ML-r²SCAN+U and HSE06 gives F18Fe4Ge3TlZn [P4] a stiffness coefficient c33 of 56 GPa.
ML-r2SCAN gives In3LaRu4Y5 [P4mm] a stiffness coefficient c33 of 114 GPa.
ML-r2SCAN gives Al2Ca2La2MgO9Se2 [Pm] a stiffness coefficient c33 of 187 GPa.
ML-r2SCAN predicts that Ba5Hf6 [P-6m2] has a stiffness coefficient c33 of 50 GPa.
ML-r2SCAN predicts that Au2Ba5Ga [I4/mcm] has a stiffness coefficient c33 of 28 GPa.
ML-r2SCAN predicts that Al4AuCa2Fe2Ta2 [P1] has a stiffness coefficient c33 of 153 GPa.
ML-r2SCAN predicts that ScNbFe3Ge [P63mc] has a stiffness coefficient c33 of 295 GPa.
ML-r2SCAN predicts that SbSn3Sr [I4mm] has a stiffness coefficient c33 of 60 GPa.
ML-r2SCAN predicts that CuVZr4 [C2/m] has a stiffness coefficient c33 of 144 GPa.
ML-r²SCAN+U gives CdCrF12FeZn2 [Pc] a stiffness coefficient c33 of 119 GPa.
ML-r2SCAN predicts that CaO4Rb6 [P2_1/c] has a stiffness coefficient c33 of 42 GPa.
ML-r²SCAN+rVV10 predicts that TaTe4Zr [P-3m1] has a stiffness coefficient c33 of 45 GPa.
ML-r2SCAN predicts that Cs5O8Zr3 [R-3m] has a stiffness coefficient c33 of 99 GPa.
ML-r²SCAN+rVV10 gives As2BiSb3Y6 [C2/m] a stiffness coefficient c33 of 117 GPa.
ML-r²SCAN+rVV10 gives AlBrO [Pmmn] a stiffness coefficient c33 of 35 GPa.
ML-r²SCAN+rVV10 predicts that Gd2Hg10Te11Se2 [P3m1] has a stiffness coefficient c33 of 56 GPa.
ML-r²SCAN+U+rVV10 gives Mo2O6Th [Pnma] a stiffness coefficient c33 of 274 GPa.
ML-r²SCAN+rVV10 and r²SCAN predicts that Co2Sn3Te3 [P21/c] has a stiffness coefficient c33 of 159 GPa.
ML-r2SCAN predicts that IrPtSi2 [Pmc2_1] has a stiffness coefficient c33 of 363 GPa.
ML-r2SCAN predicts that CaMg6Zn2 [P4/mmm] has a stiffness coefficient c33 of 54 GPa.
ML-r2SCAN predicts that B6ErNi12 [R-3m] has a stiffness coefficient c33 of 374 GPa.
ML-r2SCAN gives Co2NiSc4Zn [R-3m] a stiffness coefficient c33 of 182 GPa.
ML-r2SCAN predicts that GaTaAsO [P4/nmm] has a stiffness coefficient c33 of 119 GPa.
ML-r2SCAN gives LaAuPtIn [P63mc] a stiffness coefficient c33 of 117 GPa.